Estimated by a model fitted to DFT

formula	symmetry	case	functional	remark	acceptor level (0/-1) below E<sub>c</sub> [eV]
hafnium zirconium oxide HfZrO<sub>4</sub>	Pc	pair made of interstitial manganese and an oxygen interstitial, ordered alloy	surrogate hybrid DFT (HSE06)	shallow levels aren't counted	2.33